Surrogate-model predictions

P63/m Ti3Se4(10-10) on Pm-3m YZn(110) by surrogate r2SCAN+rVV10 → work per unit area to separate the interface into two free surfaces 1.9 J m⁻²